Estimated by a model fitted to DFT

Crystal, Theory, Remark, Result
Co2FeAl(100)/MnPt(001), estimated r2SCAN+rVV10, -, interface separation energy 5.22 J/m²
TiSb2(101)/Pd7Se2(001), estimated r2SCAN+rVV10, -, interface separation energy 2.47 J/m²
I4/m Nb5Te4(110) on Cmc21 WP2(111), estimated r2SCAN+rVV10, -, interface separation energy 1.17 J/m²
NbPd3(112)/MgPdF6(01-12), estimated r2SCAN+rVV10, this method failed a lab check: work of separation, interface separation energy 3.51 J/m²
Ti(0001)/trigonal La2O3(0001), estimated r2SCAN+rVV10, this method failed a lab check: work of separation, interface separation energy 2.17 J/m²
Fm-3m K2PtCl6(110) on R-3m MgAl2Se4(0001), estimated r2SCAN+rVV10, -, interface separation energy 0.15 J/m²
Fm-3m Au(111) on Fm-3m BaO(100), estimated r2SCAN+rVV10, this method failed a lab check: work of separation, interface separation energy 0.75 J/m²
PtSb(10-10)/Sb2Se3(100), estimated r2SCAN+rVV10, this method failed a lab check: work of separation, interface separation energy 0.31 J/m²
I-4 ZnIn2Se4(100) on P4/nmm AgLaOS(001), estimated r2SCAN+rVV10, -, interface separation energy 0.64 J/m²
Fe(110) on a rock salt-type SrO(001) substrate, estimated r2SCAN+rVV10, this method failed a lab check: a work of adhesion's change between two substrates, work of interfacial separation per unit area 1.15 J/m²
TaN(11-20) (P-6m2)/V3Sb(100), estimated r2SCAN+rVV10, -, interface separation energy 4.6 J/m²
I41/a HfGeO4(001) on P42/mnm SnO2(100), estimated r2SCAN+rVV10, -, interface separation energy 0.68 J/m²
Pca21 ZrO2(100) on F-43m BN(100), estimated r2SCAN+rVV10, -, interface separation energy 4.69 J/m²
Cr(100)/AgAlSe2(101), estimated r2SCAN+rVV10, this method failed a lab check: work of separation, interface separation energy 1.66 J/m²
MoSe2(0001)/Mg3NF3(100), estimated r2SCAN+rVV10, -, interface separation energy 0.42 J/m²
Ir(111) on a cubic perovskite-type SrVO3(110) substrate, estimated r2SCAN+rVV10, "this method has passed no lab check, and failed one on pairs that react", work of interfacial separation per unit area 1.33 J/m²
NiB(010)/Mo(100), estimated r2SCAN+rVV10, -, interface separation energy 3.95 J/m²
Cr5B3(001)/Sr3Ti2O7(001), estimated r2SCAN+rVV10, this method failed a lab check: work of separation, interface separation energy 1.71 J/m²
PtGe2(110)/BaMoO4(001), estimated r2SCAN+rVV10, this method failed a lab check: work of separation, interface separation energy 0.44 J/m²
Cmcm Y3Ge4(001) on Cmcm ScGe(111), estimated r2SCAN+rVV10, -, interface separation energy 1.64 J/m²
P-6m2 WC(10-10) on Fm-3m Al(110), estimated r2SCAN+rVV10, -, interface separation energy 3.63 J/m²
Pd5B2(100)/ZrSi(111), estimated r2SCAN+rVV10, -, interface separation energy 3.33 J/m²
Zn2V2O7(021)/PbTe(100), estimated r2SCAN+rVV10, -, interface separation energy 0.31 J/m²
Pd(001) on a cubic perovskite-type KTaO3(110) substrate, estimated r2SCAN+rVV10, this method failed a lab check: a work of adhesion's change between two substrates, work of interfacial separation per unit area 1.05 J/m²
RbAu(110)/TlF(001), estimated r2SCAN+rVV10, -, interface separation energy 0.55 J/m²
NbGa3(001)/Nb3Au(111), estimated r2SCAN+rVV10, -, interface separation energy 3.39 J/m²
Hf5Te4(110)/Al(111), estimated r2SCAN+rVV10, -, interface separation energy 1.17 J/m²
P6/mmm ZrB2(0001) on P-3m1 CaCd2As2(0001), estimated r2SCAN+rVV10, this method failed a lab check: work of separation, interface separation energy 2.29 J/m²
Fe(110) on BaO(001) (rock salt structure), estimated r2SCAN+rVV10, this method failed a lab check: a work of adhesion's change between two substrates, work of interfacial separation per unit area 0.92 J/m²
Mo3Te4(10-11)/Ag2BaSnS4(001), estimated r2SCAN+rVV10, this method failed a lab check: work of separation, interface separation energy 0.61 J/m²
Fd-3m HfW2(100) on R32 Ni3S2(10-11), estimated r2SCAN+rVV10, -, interface separation energy 3.78 J/m²
Al(110)/Ta3B2(100), estimated r2SCAN+rVV10, -, interface separation energy 4.09 J/m²